# Approximate values from a learned model for real and hypothetical materials (not calculations)

According to ML-r²SCAN, the diamond(110)–PtSn interface has an interface energy of 4.62 J/m².